ML estimates.

When the P2_1/m ZrTe3(001)/I-42d CdSnAs2(110) contact is calculated with ML-r²SCAN+rVV10 with HSE06 band edges (remark: this method failed a lab check), the Schottky barrier height for electrons is 0.02 eV.
When Mn2FeAl (001) (space group P4mm, no. 99) is calculated with ML-DFT (r2SCAN), the specific surface energy is 1.85 J/m2.
When Sm(SO4)(ONa) (space group P21/c) (at 300 K) is calculated with ML-DFT (r2SCAN), the isotopically pure lattice thermal conductivity is 1.62 W m⁻¹ K⁻¹.
We ran ML-r²SCAN with HSE06's shift on melt-quenched amorphous Ta0.59Hf0.28Si0.13O2.295 (remark: a learned potential made the glass; this method failed a lab check) and found that its predicted optical band gap (Tauc) is 4.86 eV.
We ran ML-r²SCAN with HSE06 band edges on the Hf3Ge2/6H-SiC(000-1) interface (remark: this method failed a lab check) and found that its Schottky barrier height for electrons is 0.95 eV.
We ran ML-r²SCAN with HSE06 band edges on an aluminum dopant on a titanium site (Al_Ti) in Ti3Sn7O20 (space group Cmmm, no. 65) (Δμ at the growth limit of lowest defect ΔH_f) (remark: further charges may be stable) and found that its E_form (E_F at midgap) is 0.51 eV.
We ran ML-r²SCAN with HSE06 band edges on the Sn4As3/InAlAs2(001) interface (remark: this method failed a lab check) and found that its Schottky barrier height for electrons is 0.57 eV.
When Sr5ZrTi4O15 (space group R-3m, no. 166) is calculated with ML-hybrid DFT (HSE06), the predicted band gap is 3.55 eV.
We ran ML-r²SCAN+rVV10 on a neutral vacancy on the sulfur sublattice (V_S) in KAuNpS3 (space group Fdd2, no. 43) (in the sulfur-rich limit) and found that its ΔE_f is 2.40 eV.
We ran ML-r²SCAN+rVV10 on GaAl3Sb2As2 (101) (space group P-4m2, no. 115) and found that its specific surface energy is 0.95 J/m2.
When amorphous Ta49Y31Ge20 oxide is calculated with ML-r²SCAN with HSE06's shift (remark: a learned potential made the glass; this method failed a lab check), the predicted optical band gap (Tauc) is 4.98 eV.
We ran ML-hybrid DFT (HSE06) on Li3SbSe3S (110) (space group Pna2_1, no. 33) (from the bulk band edges) and found that its valence band maximum below the vacuum level is 6.50 eV.
We ran ML-DFT (r2SCAN) on K3Li3La6As8 (space group Pbcn, no. 60) and found that its electronic contribution to the dielectric constant from r2SCAN is 9.4.
When Ca2Pt7FeP3 (116) (space group I-4m2, no. 119) is calculated with ML-DFT (r2SCAN), the work function Φ is 4.51 eV.
When Mg2CrZr4V2Si3O24 (space group C2, no. 5) is calculated with ML-DFT (r2SCAN), the bulk modulus K is 124 GPa.
We ran ML-DFT (r2SCAN) on EuAu3O6 (100) (space group I4_1/amd, no. 141) and found that its specific surface energy is 0.82 J/m2.
We ran ML-r²SCAN+U+rVV10 and HSE06 on Ca2O3(OH)2 (space group C2/m, no. 12) and found that its electronic dielectric constant is 2.65.
We ran ML-r²SCAN+rVV10 with HSE06 band edges on a sulfur interstitial (S_i) in Cd2SiS4 (space group I-4, no. 82) (Δμ at the growth limit of lowest defect ΔH_f) (remark: further charges may be stable) and found that its E_form (E_F at midgap) is 1.61 eV.
We ran ML-r²SCAN+rVV10 on P31c Si3N4(10-10) on F-43m GaP(110) (remark: this method failed a lab check) and found that its work of separation per unit area is 1.67 J/m2.
We ran ML-DFT (r2SCAN) on CoIr (213) (space group I4_1/amd, no. 141) and found that its specific surface energy is 2.52 J/m2.
When P-31m CdAs2O6(10-10) with a P6_3/mmc BN(0001) overlayer is calculated with ML-r²SCAN+rVV10 with HSE06 band edges, the hole barrier from BN into CdAs2O6 is 3.34 eV.
We ran ML-DFT (r2SCAN) on Nb in Ir at 550 K and found that its grain boundary segregation free energy is -0.34 eV.
We ran ML-DFT (r2SCAN) on V9Sb2O4 (0001) (space group P-3c1, no. 165) and found that its work function Φ is 4.47 eV.
When TaGe8Sb2O22 (space group P-42m, no. 111) is calculated with ML-DFT (r2SCAN), the bulk modulus K is 156 GPa.
We ran ML-HSE06 with spin–orbit coupling on the InxGa1−xAs (x = 0.125)/In0.875Al0.125As0.6875P0.3125 heterojunction, coherently strained to (001)-oriented AlAs0.5625P0.4375 (remark: this method failed a lab check) and found that its hole barrier from In0.125Ga0.875As into In0.875Al0.125As0.6875P0.3125 is -0.01 eV.
When P21/c MoO2(010) on C2/m MnPS3(001) is calculated with ML-r²SCAN+rVV10 with HSE06 band edges (remark: this method failed a lab check), the Schottky barrier height for electrons is 2.01 eV.
When Ca2NiAuSn4 (space group Amm2) is calculated with ML-DFT (r2SCAN), the unscreened plasma frequency is 4.39 eV.
We ran ML-DFT (r2SCAN) on CuTe on CdTe(001) and found that its interfacial energy γ is 0.44 J/m2.
When Sr4Ta2Ir3O15 (space group Pnna, no. 52) is calculated with ML-DFT (r2SCAN) (remark: without LO-TO splitting), the highest phonon wavenumber at q = 0 (without LO–TO splitting) is 820 cm⁻¹.
We ran ML-DFT (r2SCAN) on melt-quenched amorphous Si0.5Al0.35Y0.15OxNy (N/(N+O) = 0.4) (remark: a learned potential made the glass) and found that its static relative permittivity ε_r is 9.6.
When MgTlSF (space group P4/nmm, no. 129) is calculated with ML-hybrid DFT (HSE06), the electronic dielectric constant is 5.35.
When the LaSn3/4H-SiC(0001) interface is calculated with ML-r²SCAN with HSE06 band edges (remark: this method failed a lab check), the Schottky barrier height for electrons is 1.32 eV.